Task: estimate the ML-r2SCAN+rVV10 shifted to the HSE06 gap result for Cs2CeAs2Se7 in C2.
Answer: birefringence value (Δn) at λ = 589 nm 0.3

Task: estimate the ML-r2SCAN+rVV10 shifted to the HSE06 gap result for Li₃VSe₂Te₂ in No. 35.
Answer: birefringence value (Δn) at λ = 589 nm 0.3

Q: What does ML-r2SCAN+U shifted to the HSE06 gap give for Rb₂BaLiU₂Br₁₂ in No. 122?
A: The birefringence value (Δn) at λ = 589 nm is 0.04.

Q: What does ML-r2SCAN shifted to the HSE06 gap give for Sr₄Sc₂O₇ in No. 14?
A: The birefringence value (Δn) at λ = 589 nm is 0.03.

Q: What does ML-r2SCAN+rVV10 shifted to the HSE06 gap give for Se₅H₆N₂OS in No. 14?
A: The birefringence value (Δn) at λ = 589 nm is 0.6.

Q: What does ML-r2SCAN shifted to the HSE06 gap give for Mg₂Be₄Cd₁₅O₂₁ in No. 5?
A: The birefringence value (Δn) at λ = 589 nm is 0.04.

Task: estimate the ML-r2SCAN shifted to the HSE06 gap result for NH4LiZnBr4 in Pna21.
Answer: birefringence value (Δn) at λ = 589 nm 0.016

Task: estimate the ML-r2SCAN shifted to the HSE06 gap result for KAlCr₂O₈ in No. 148.
Answer: birefringence value (Δn) at λ = 589 nm 0.03

Q: What does ML-r2SCAN+rVV10 shifted to the HSE06 gap give for C14H6Sb2O4 in P-1?
A: The birefringence value (Δn) at λ = 589 nm is 0.4.

Q: What does ML-r2SCAN shifted to the HSE06 gap give for La(FCO₂)₃ in No. 160?
A: The birefringence value (Δn) at λ = 589 nm is 0.05.

Q: What does ML-r2SCAN shifted to the HSE06 gap give for Cs₃NaCr₂O₈ in No. 164?
A: The birefringence value (Δn) at λ = 589 nm is 0.03.

Q: What does ML-r2SCAN shifted to the HSE06 gap give for Sr3Hf3NpN8 in R-3m?
A: The birefringence value (Δn) at λ = 589 nm is 0.3.

Task: estimate the ML-r2SCAN+U shifted to the HSE06 gap result for Li₂V₃In₂Pt₄O₁₉ in No. 4.
Answer: birefringence value (Δn) at λ = 589 nm 0.3

Task: estimate the ML-r2SCAN+U+rVV10 shifted to the HSE06 gap result for MoGa₂O₉ in No. 36.
Answer: birefringence value (Δn) at λ = 589 nm 0.10

Task: estimate the ML-r2SCAN+U shifted to the HSE06 gap result for MoV(PO₄)₂ in No. 1.
Answer: birefringence value (Δn) at λ = 589 nm 0.12

Task: estimate the ML-r2SCAN shifted to the HSE06 gap result for Li₂B₃O₄N in No. 36.
Answer: birefringence value (Δn) at λ = 589 nm 0.04

Task: estimate the ML-r2SCAN+U shifted to the HSE06 gap result for Ni2Fe3Sb(VO4)6 in R3.
Answer: birefringence value (Δn) at λ = 589 nm 0.04

Task: estimate the ML-r2SCAN shifted to the HSE06 gap result for Cs₂MgBi₂B₂O₈ in No. 14.
Answer: birefringence value (Δn) at λ = 589 nm 0.08

Task: estimate the ML-r2SCAN shifted to the HSE06 gap result for LiTeOF₅ (lithium pentafluorooxotellurate(VI)) in No. 64.
Answer: birefringence value (Δn) at λ = 589 nm 0.05

Task: estimate the ML-r2SCAN+U shifted to the HSE06 gap result for Ca₃MnO₅ in No. 140.
Answer: birefringence value (Δn) at λ = 589 nm 0.09

Task: estimate the ML-r2SCAN shifted to the HSE06 gap result for SrH₂P₂O₇ in No. 15.
Answer: birefringence value (Δn) at λ = 589 nm 0.05

Task: estimate the ML-r2SCAN+rVV10 shifted to the HSE06 gap result for C2Ag18PdBr2O12S2 in P-1.
Answer: birefringence value (Δn) at λ = 589 nm 0.23

Q: What does ML-r2SCAN shifted to the HSE06 gap give for GeZn(WO₃)₂ in No. 15?
A: The birefringence value (Δn) at λ = 589 nm is 0.4.

Task: estimate the ML-r2SCAN+rVV10 shifted to the HSE06 gap result for As₂₆H₁₈N₄ in No. 5.
Answer: birefringence value (Δn) at λ = 589 nm 0.4